All values below are estimates from a machine-learned model of what the named method would give, not calculations or measurements. Some random noise has been added.

Based on estimated r2SCAN, the segregation energy per atom (most stable interface position minus a position inside the semiconductor) for an extra W atom between lattice sites placed at the Mo3Si (A15)-on-Ge(001) interface (remark: an idealized interface) is estimated at -2.92 eV.
Our estimated r2SCAN estimate of the segregation energy (dopant energy at the best interface site minus that inside the semiconductor) for Te occupying one Ge site at the junction of YPd3 and Ge(001) (remark: an idealized interface) is -1.9 eV.
In this work, the incremental binding energy (separate cluster and interstitial minus the combined complex, all neutral) for germanium containing interstitial vanadium attached to a monovacancy with four Te substituted in its first shell at the estimated HSE06 level is 1.25 eV.
Density functional theory with estimated r2SCAN puts the relaxed film-substrate work of separation for the AgMg(110)/fluorite-type CoSi2(111) boundary decorated with H at a dose of 8.2e14 cm^-2 (remark: not checked against measurements) at 0.90 J/m².
The table lists the estimated r2SCAN segregation energy (dopant energy at the best interface site minus that inside the semiconductor) for a single S atom replacing Si at the interface of Si(110) with an overlayer of YB12 (remark: an idealized interface) as -2.6 eV.
Note that the estimated HSE06 neutral-state binding energy for the nearest-neighbour configuration of Hf occupying one In site and one Ta atom in an interstitial position in In0.5Ga0.5As, with In and Ga in alternate (001) planes (the real alloy is mostly random) is 0.4 eV.
Based on estimated HSE06, the defect binding energy (pair and separate parts all uncharged, positive means bound) for a single Cl interstitial in the first coordination shell of Zn substituting for Si in silicon is estimated at about 1.19 eV.
Here the relaxed adhesion energy (work per area to split the interface, minimized over which surface keeps the impurity) for a film of CuAu(101) on TaC(001) (rock salt structure) with 12.6 atoms of S per square nanometre at the interface (remark: not checked against measurements) is given by estimated r2SCAN as about 0.65 J/m².
The estimated r2SCAN number for the work of separation (relaxed separated slabs minus the joined interface, per unit area, with the impurity on its preferred side) of the Pb(111)/AlF3(01-12) (rhombohedral trifluoride structure) interface after the addition of H at a dose of 3.1e14 cm^-2 (remark: not checked against measurements) is about 0.0 J/m².
Here the relaxed adhesion energy (work per area to split the interface, minimized over which surface keeps the impurity) for RuAl(110) on W2C(101) (ζ-Fe2N structure) with H at a dose of 3.5e14 cm^-2 trapped beneath the film (remark: not checked against measurements) is given by estimated r2SCAN as 3.2 J/m².
Based on estimated r2SCAN+rVV10, the relaxed film-substrate work of separation for the Pb(111)/V-ended 211 MAX-type V2AlC(0001) interface after the addition of F at a dose of 4.3e14 cm^-2 (remark: this method has passed no lab check, and failed one on pairs that react) is estimated at about 1.5 J/m².
Using estimated HSE06, we find that the pair stabilization energy (energy saved by combining two neutral defects into a neutral complex) for the nearest-neighbour configuration of In substituting for Ge and an interstitial W atom in germanium is 0.85 eV.
The interfacial work of separation for Tl(0001)/B-ended CuAl2-type W2B(001) with 1.4e15 atoms/cm² of Mn between film and substrate (remark: not checked against measurements), according to estimated r2SCAN, is 2.00 J/m².
At the estimated HSE06 level, the binding energy for 3C-SiC with the Mo_Si substitutional defect sitting right next to the Br-on-C substitution (remark: all defects neutral) is 1.7 eV.
Estimated HSE06 predicts the binding energy (separated minus paired, all defects neutral) for one Al atom in place of a host Te atom directly beside substitutional N on the Mo site in monolayer MoTe2 to be about 2.15 eV.
Estimated r2SCAN+rVV10 predicts the separation energy per unit area (after relaxation, impurity kept on the side that minimizes the energy) for the Ag(111)-on-Zr-ended ZrB2(0001) (aluminium diboride structure) interface carrying 8.2 atoms of S per square nanometre (remark: this method has passed no lab check, and failed one on pairs that react) to be 1.02 J/m2.
